Predictions of a model fitted to DFT for known or invented materials:

Calculations on single-layer BiOCl/HfSiS with ML-r2SCAN+rVV10 yield an energy per unit area to separate the interface into unrelaxed slabs of 0.23 J m⁻².